We take the ML-estimated Vickers hardness of Sb₀.₀₁Bi₀.₉₉ to be 11.4 HV.